Task: estimate the ML-HSE06 hybrid DFT result for triclinic Y$_{4}$CoSc$_{3}$W$_{4}$O$_{24}$ (P1).
Answer: predicted energy band gap 3.63 eV

Task: estimate the ML-r2SCAN+rVV10 result for tetragonal Cr$_{3}$GeTe$_{4}$(213) (I$\bar{4}$2m).
Answer: surface energy γ 0.54 J/m^2

Task: estimate the ML-r2SCAN+rVV10 result for monoclinic Er(OH)Se (C2/m).
Answer: m$_{e}$* 0.97 m₀

Task: estimate the ML-r2SCAN+rVV10 with HSE06 band edges result for AgMg(110)/Ta$_{2}$O$_{5}$(111).
Answer: electron barrier height 0.57 eV

Task: estimate the ML-r2SCAN+rVV10 with HSE06 band edges result for Ta$_{2}$N(0001) on a RbO(011) substrate (remark: this method failed a lab check).
Answer: electron barrier height 2.82 eV

Q: What does ML-HSE06 hybrid DFT give for amorphous AsSbSe (atomic ratio As:Sb:Se = 29:12:59) (remark: a learned potential made the glass)?
A: The predicted E$_{g}$ excluding tail states is 2.06 eV.

Q: What does ML-r2SCAN with HSE06 band edges give for fluorine at the oxygen position (F$_\text{O}$) in orthorhombic MgGa$_{2}$O$_{4}$ (Imma) (in the growth that favours it most) (remark: further charges may be stable)?
A: The formation energy with the Fermi level at midgap is -0.54 eV.

Task: estimate the ML-r2SCAN meta-GGA result for monoclinic CaBe$_{8}$N$_{6}$(001) (C2/m).
Answer: ionization potential (IP) 2.73 eV

Task: estimate the ML-r2SCAN+U result for Mn2Co4SiGeO10 (Cm).
Answer: K$_{0}$ 148 GPa

Q: What does ML-r2SCAN+rVV10 give for the (150) surface of SrCaZnP2 (Cmc21) (from the bulk band edges)?
A: The ionization potential (IP) is 3.21 eV.

Q: What does ML-r2SCAN+rVV10 with HSE06 band edges give for Au(001)/YVO$_{4}$(110)?
A: The electron barrier height is 0.61 eV.

Q: What does ML-r2SCAN+U give for TlMnF4·H2O (C2/c)?
A: The effective mass of a hole (m*$_{h}$) is 5.2 m₀.

Q: What does ML-r2SCAN with HSE06 band edges give for a lutetium interstitial (Lu$_\text{i}$) in triclinic Lu$_{2}$W$_{2}$O$_{9}$ (P$\bar{1}$) (in the growth that favours it most) (remark: further charges may be stable)?
A: The formation energy with the Fermi level at midgap is 0.85 eV.

Q: What does ML-r2SCAN+rVV10 with HSE06 band edges give for TiSb$_{2}$(101) on a Cu$_{2}$BeGeS$_{4}$(001) (I$\bar{4}$2m) substrate (remark: this method failed a lab check)?
A: The electron barrier height is 0.69 eV.

Q: What does ML-r2SCAN meta-GGA give for cubic BaCaFeN$_{2}$ (Pm$\bar{3}$)?
A: The predicted energy band gap is 0.65 eV.

Q: What does ML-r2SCAN+rVV10, without spin-orbit coupling, over all directions give for rhombohedral TlPrS$_{2}$ (R$\bar{3}$m)?
A: The m$_{e}$* is 0.96 m₀.